Learned estimates of DFT results (not calculations).

When MoCr2Ni9 (#123) is calculated with ML-DFT-r2SCAN, the plasma frequency is 2.97 eV.
We ran ML-DFT-r2SCAN on Pd3C (#167) and found that its plasma frequency is 4.17 eV.